{"compound": "Cs₂S₃", "space_group": "Cmc2₁", "method": "ML-r2SCAN+rVV10", "frequency of the highest longitudinal optical (LO) mode at the Γ point [cm^-1]": 479}
{"compound": "GaLiO₂", "space_group": "Pnma", "method": "ML-r²SCAN", "frequency of the highest longitudinal optical (LO) mode at the Γ point [cm^-1]": 763}
{"compound": "TlRbO", "space_group": "C2/m", "method": "ML-r2SCAN+rVV10", "frequency of the highest longitudinal optical (LO) mode at the Γ point [cm^-1]": 438}
{"compound": "Na₃CoN₆O₁₂", "space_group": "R3̄", "method": "ML-r2SCAN+U", "frequency of the highest longitudinal optical (LO) mode at the Γ point [cm^-1]": 1526}
{"compound": "InMnNaTe₃", "space_group": "Cm", "method": "ML-r2SCAN+rVV10", "frequency of the highest longitudinal optical (LO) mode at the Γ point [cm^-1]": 218}
{"compound": "NiAlNa₂N₃O₉", "space_group": "P2₁", "method": "ML-r2SCAN+U", "frequency of the highest longitudinal optical (LO) mode at the Γ point [cm^-1]": 1511}
{"compound": "Ho₂C₂O₇", "space_group": "C2/m", "method": "ML-r²SCAN", "frequency of the highest longitudinal optical (LO) mode at the Γ point [cm^-1]": 1664}
{"compound": "Sr₂SiTe₂O₂", "space_group": "P2₁/m", "method": "ML-r2SCAN+rVV10", "frequency of the highest longitudinal optical (LO) mode at the Γ point [cm^-1]": 887}
{"compound": "CuLaO₂", "space_group": "P6̄2m", "method": "ML-r²SCAN", "frequency of the highest longitudinal optical (LO) mode at the Γ point [cm^-1]": 690}
{"compound": "ScGd₃Se₄Br₄O₁₆", "space_group": "P1", "method": "ML-r²SCAN", "frequency of the highest longitudinal optical (LO) mode at the Γ point [cm^-1]": 910}
{"compound": "YTi2O5", "space_group": "Pbam", "method": "ML-r2SCAN+U", "frequency of the highest longitudinal optical (LO) mode at the Γ point [cm^-1]": 793}
{"compound": "Li3ZrSc3Te2S6", "space_group": "R-3m", "method": "ML-r²SCAN", "frequency of the highest longitudinal optical (LO) mode at the Γ point [cm^-1]": 393}